Rough figures, taken from calculations and perturbed at random.

If you need the segregation energy with respect to a bulk site for the S-on-Si defect in atomic layer 4 (site 8, next to 4 Si atoms) of the Si/amorphous Ti₀.₅₀Si₀.₅₀ junction, wide sample 9, approximate r2SCAN (VASP, relaxed) gives -0.62 eV.
With the approximate hybrid DFT (HSE06) functional, the charge-state transition level (-1/-2) referenced to the VBM for a lattice vacancy in diamond-cubic germanium (Fd3̄m) works out to 0.88 eV.
Within approximate DFT (r2SCAN), the charge-state transition level (+2/0) referenced to the VBM for a phosphorus substitutional on germanium complexed with a hydrogen interstitial defect in zinc-blende Si₀.₅Ge₀.₅ (ordered alloy) (remark: at or just beyond a band edge in HSE06) comes to about -0.12 eV.
The approximate hybrid DFT (HSE06) result for the migration barrier in the (0 0 1) plane of diffusion of interstitial zirconium in hexagonal boron nitride (P6₃/mmc, doubly positive, unpaired electrons: 2) is 1.10 eV.
Question: For Ag on Zn's site next to Na on Zn's site in zinc-blende ZnS (F-43m), what is the charge-state transition level (-1/-2) referenced to the VBM in approximate hybrid DFT (HSE06)? Answer: about 1.2 eV.
Result for Ga for Si in plane 2 (site 4, with 1 Ti and 4 Si as neighbours) at a contact of amorphous Ti0.50Si0.50 on Si, sample 15, approximate r2SCAN (Ansatz, on VASP's structure) level, segregation energy with respect to a bulk site: about -1.2 eV.
The short answer is that the approximate hybrid DFT (HSE06) [0 0 1] migration barrier for diffusion of interstitial chromium in polar orthorhombic hafnia (Pca2₁, net charge 0, unpaired electrons: 2) (remark: If the spin changes on the way, to 4 unpaired electrons, the barrier in r2SCAN could be as low as 1.75 eV; If the spin changes on the way, to 4 unpaired electrons, the barrier in HSE06 could be as low as 1.60 eV) is 2.11 eV.
Based on approximate DFT (r2SCAN), the migration barrier in the (0 0 1) plane for Mg migration by the interstitial mechanism in SiC (P63mc, 4H, charge +2) is estimated at about 2.26 eV.
The E_m (3D, upper bound) obtained with approximate DFT (r2SCAN) for migration of the S_O–V_O pair in hexagonal lanthana (P3̄m1, net charge 0) (remark: At the highest saddle the closed shell isn't the lowest electronic state; In r2SCAN a state with 2 unpaired electrons is lower at the lowest form or the saddle, and no path was calculated in it) is 3.26 eV.
We report the approximate DFT (r2SCAN) diffusion activation energy for migration of the In_Ir–V_Ir pair in fcc iridium (Fm3̄m) as 4.03 eV.
For a phosphorus substitutional on silicon complexed with a silicon vacancy in zircon (ZrSiO₄) (remark: P_Si–v_Si can rearrange into a lower defect; v_Si can rearrange into a lower defect), we find the approximate hybrid DFT (HSE06) E_bind (Fermi energy at mid-gap, positive means attraction) to be about 1.07 eV.
